Formula  Space group  Case  Method  Result
Y12Co5In  Immm  -  ML-r²SCAN  ratio of absorption cross-section to particle volume for a small sphere suspended in water at wavelengths of 400 to 700 nm 16 μm²/μm³
AuGaMn6  C2/m, monoclinic  -  ML-r²SCAN  total DOS at the Fermi energy calculated with SOC 0.54 per eV per atom
BaPtS  P213, cubic  -  ML-r²SCAN  vib. free energy (200 K) -10 meV per atom
LaBi3S6  P21/m  -  ML-r2SCAN+rVV10 shifted to the HSE06 gap  refractive index at a wavelength of 589 nm 3.5
Cu2Ni2PdRhSc2  C2, monoclinic  -  ML-r²SCAN  spin polarization P of the electric current 5 %
Ca3MgSe4  Pnma, orthorhombic  -  ML-r2SCAN+rVV10  first moment of the normalized phonon density of states 157 1/cm
Au3Mn  I4/mmm, tetragonal  -  ML-r²SCAN  ratio of absorption cross-section to particle volume for a small sphere suspended in water at wavelengths of 400 to 700 nm 20 μm²/μm³
Ni2O4P  P-1, triclinic  absolute temperature 300 K  ML-r²SCAN  median group speed of heat-conducting phonon modes 3.2 km/s